* Ca₃Pd₂Al₄ (C2/m, No. 12): ML-r²SCAN free-carrier plasma energy without interband screening 3.73 eV
* YMgRhCo (P3m1, No. 156): ML-r²SCAN free-carrier plasma energy without interband screening 3.14 eV
* Ba₁₂Tc₃Mo₂N₉ (P3m1, No. 156): ML-r²SCAN+rVV10 free-carrier plasma energy without interband screening 1.25 eV
* Sr2Ni2Rh (R-3m): ML-r²SCAN+rVV10 free-carrier plasma energy without interband screening 3.39 eV
* CaTiNbV₂Ni₉Sb₄ (Amm2, No. 38): ML-r²SCAN free-carrier plasma energy without interband screening 1.92 eV
* GaCr (P6̄, No. 174): ML-r²SCAN free-carrier plasma energy without interband screening 2.79 eV
* LiCo₆S₆ (C2/m, No. 12): ML-r²SCAN+rVV10 free-carrier plasma energy without interband screening 1.69 eV
* BiLu₄SSe₂ (P2/m, No. 10): ML-r²SCAN free-carrier plasma energy without interband screening 3.73 eV
* Mg₂Cu₂In (P4/mbm, No. 127): ML-r²SCAN free-carrier plasma energy without interband screening 6.71 eV
* NdZn₇Ga₁₄Ir₃Au₂₁ (I4mm, No. 107): ML-r²SCAN free-carrier plasma energy without interband screening 4.73 eV
* Y2Co2Sn (C2/c): ML-r²SCAN free-carrier plasma energy without interband screening 1.91 eV
* CeMn4Al8 (I4/mmm): ML-r²SCAN free-carrier plasma energy without interband screening 2.60 eV